ML-estimated thermal conductivity [LaCoSb] = 0.9 W/(m K)
ML-estimated band gap energy [LaGdV₂S₈] = 2.31 electron volts
ML-estimated refractive index [rhombohedral CuI₂ (space group R-3m, No. 166)] = 2.93
ML-estimated Debye temperature [YbInPt2] = 212 K
ML-estimated band gap energy [monoclinic GeCu(PS₃)₂ (P2/c, No. 13)] = 1.73 electron volts
ML-estimated linear coefficient of thermal expansion [LaNbSr₂O₆] = 10.6 ppm/K
ML-estimated highest phonon frequency ω_max [Ag3AlSe3] = 351 cm⁻¹
ML-estimated band gap energy [Sb₀.₇₉Al₀.₀₅₇₅Bi₁.₀₉₂₅S₃.₀₆] = 1.44 electron volts
ML-estimated Debye temperature [Ce₃Pt] = 60.6 K
ML-estimated resistivity [Nd2InC] = 176 μΩ cm
ML-estimated melting point [VFeSi] = 1725 kelvins
ML-estimated high-frequency dielectric constant [Pb0.96Sn0.04Se] = 24.2
ML-estimated band gap energy [rhombohedral Sn₂.₂₅Eu₀.₇₅PO₄F₃ (R3, No. 146)] = 3.16 electron volts
ML-estimated band gap energy [KZnPSe4] = 2.96 electron volts
ML-estimated in-plane lattice constant [K2Ga6Sn3Te14 [P-3m1]] = 7.11 Å
ML-estimated band gap energy [R-3 SiAsTe3] = 0.80 electron volts